Estimated by a model fitted to DFT

| Crystal | Symmetry | System | Functional | Result |
|---|---|---|---|---|
| h-BN | P6_3/mmc, hexagonal | Li–Si complex (Li_{B}–Si_{B}) | ML-predicted HSE | association energy (isolated defects minus complex) for (Li_{B}-Si_{B})^{×} formed from Li_{B}′ + Si_{B}^{•} 1.8 eV |
| beta-Ga2O3 | C2/m | As on Ga's site next to interstitial Li | estimated HSE | association energy (isolated defects minus complex) for (As_{Ga}-Li_{i})^{•} formed from As_{Ga}^{×} + Li_{i}^{•} 0.19 eV |
| HfO2 | Pca21 | Ag on Hf's site next to a vacancy of Hf | ML-estimated HSE | association energy (isolated defects minus complex) for (Ag_{Hf}-V_{Hf})′′′′′′′ formed from Ag_{Hf}′′′ + V_{Hf}′′′′ -1.23 eV |
| alpha-Al2O3 | - | P–Cl complex (P_{O}–Cl_{i}) | ML-HSE | association energy (isolated defects minus complex) for (P_{O}-Cl_{i})^{•••} formed from P_{O}^{••} + Cl_{i}^{•} 1.33 eV |
| C | Fd-3m | Al on C's site next to Nb on C's site | estimated HSE | association energy (isolated defects minus complex) for (Al_{C}-Nb_{C})^{••} formed from Al_{C}^{•} + Nb_{C}^{•} 2.23 eV |
| 2H-WSe2 | - | Ti–H complex (Ti_{W}–H_{i}) | surrogate HSE | association energy (isolated defects minus complex) for (Ti_{W}-H_{i})^{×} formed from Ti_{W}′ + H_{i}^{•} 0.65 eV |
| rutile (TiO2) | - | Ag–Ga complex (Ag_{Ti}–Ga_{Ti}) | ML-predicted HSE | association energy (isolated defects minus complex) for neutral pair from neutral constituents 0.47 eV |
| 3C-SiC | F-43m, cubic | C–Li complex (C_{Si}–Li_{i}) | surrogate HSE | association energy (isolated defects minus complex) for (C_{Si}-Li_{i})^{•} formed from C_{Si}^{×} + Li_{i}^{•} 0.37 eV |
| diamond cubic Si | Fd-3m | Ge on Si's site next to interstitial vanadium (V, which isn't a vacancy) | ML-estimated HSE | association energy (isolated defects minus complex) for p-type limit, E_F = E_v 0.01 eV |
| bixbyite In2O3 | Ia-3, cubic | Mg–Co complex (Mg_{In}–Co_{i}) | surrogate HSE | association energy (isolated defects minus complex) for (Mg_{In}-Co_{i})^{••} formed from Mg_{In}^{×} + Co_{i}^{••} 1.61 eV |
| α-quartz SiO2 | P3_221, trigonal | Sr–vacancy complex (Sr_{Si}–V_{O}) | ML-estimated HSE | association energy (isolated defects minus complex) for (Sr_{Si}-V_{O})′′ formed from Sr_{Si}′′ + V_{O}^{×} 1.27 eV |
| β-Si3N4 | P6_3/m, hexagonal | Ag–Ca complex (Ag_{Si}–Ca_{Si}) | ML-predicted HSE | association energy (isolated defects minus complex) for (Ag_{Si}-Ca_{Si})′′ formed from Ag_{Si}′ + Ca_{Si}′ 0.5 eV |
| rhombohedral AlLaO3 | R-3c, rhombohedral | Sn–vacancy complex (Sn_{Al}–V_{Al}) | ML-HSE | association energy (isolated defects minus complex) for E_F = E_v + E_g/2 0.54 eV |
| wurtzite AlN | P63mc | C on N's site next to Mn on Al's site | ML-predicted HSE | association energy (isolated defects minus complex) for (C_{N}-Mn_{Al})′ formed from C_{N}′ + Mn_{Al}^{×} 0.71 eV |
| α-CaF2 | - | Ga–Si complex (Ga_{Ca}–Si_{Ca}) | ML-predicted HSE | association energy (isolated defects minus complex) for neutral pair from neutral constituents 1.34 eV |
| ZrHfO4 | Pc, monoclinic | O–Sc complex (O_{Hf}–Sc_{Zr}), ordered alloy | ML-predicted HSE | association energy (isolated defects minus complex) for neutral pair from neutral constituents 1.16 eV |
| antiferrodistortive TiSrO3 | - | Be–W complex (Be_{Sr}–W_{Sr}) | estimated HSE | association energy (isolated defects minus complex) for (Be_{Sr}-W_{Sr})^{••••} formed from Be_{Sr}^{×} + W_{Sr}^{••••} 0.56 eV |
| cubic GaP | - | Sc–vacancy complex (Sc_{Ga}–V_{P}) | ML-HSE | association energy (isolated defects minus complex) for (Sc_{Ga}-V_{P})^{×} formed from Sc_{Ga}^{×} + V_{P}^{×} 0.75 eV |
| B1 MgO | - | Ga–S complex (Ga_{Mg}–S_{O}) | ML-predicted HSE | association energy (isolated defects minus complex) for (Ga_{Mg}-S_{O})^{•} formed from Ga_{Mg}^{•} + S_{O}^{×} 0.44 eV |
| zinc-blende GaAs | F-43m, cubic | Y–Zn complex (Y_{Ga}–Zn_{Ga}) | ML-predicted HSE | association energy (isolated defects minus complex) for neutral pair from neutral constituents 0.03 eV |
| wurtzite ZnO | P63mc | Ta on Zn's site next to a vacancy of Zn | ML-estimated HSE | association energy (isolated defects minus complex) for neutral pair from neutral constituents 5.32 eV |
| InGaZnO4 | P2/m | Ge on Ga's site next to Ge on Zn's site, an ordered alloy | estimated HSE | association energy (isolated defects minus complex) for neutral pair from neutral constituents -0.65 eV |
| zinc-blende ZnS | F-43m | interstitial Co next to interstitial H | ML-estimated HSE | association energy (isolated defects minus complex) for (Co_{i}-H_{i})^{×} formed from Co_{i}^{•} + H_{i}′ 1.09 eV |
| diamond-cubic Ge | Fd-3m, cubic | Fe–Li complex (Fe_{i}–Li_{i}) | ML-estimated HSE | association energy (isolated defects minus complex) for (Fe_{i}-Li_{i})^{•} formed from Fe_{i}^{×} + Li_{i}^{•} 0.19 eV |